crystal, symmetry, functional, remark, estimated band gap [eV]
Sc₅Bi₃, No. 193, ML-DFT-HSE06, -, 0.00
Li₃VS₄, No. 215, ML-G0W0 with spin-orbit coupling, -, 4.08
Rb₂B₂P₂O₉, No. 2, ML-DFT-HSE06, -, 7.58
Na₃ScPu₃O₈, No. 166, ML-DFT-HSE06, -, 0.04
ZnCr₂N₃, No. 36, ML-GW (G0W0@r²SCAN), -, 0.32
Na3MgMn2O6, P1, ML-DFT-HSE06, -, 2.79
K₂SrNb₂O₇, No. 12, ML-DFT-HSE06, -, 3.15
DyMgScSnO₆, No. 74, ML-DFT-HSE06, 4f levels left out, 4.97
RbB₁₈N₃Cl₄O₁₄, No. 9, ML-DFT-HSE06, -, 3.63
MgY2O4, R-3, ML-DFT-HSE06, -, 5.50
SrSnGePAs, No. 160, ML-DFT-HSE06, -, 0.18
Li₂Te·2H₂O, No. 65, ML-DFT-HSE06, -, 3.59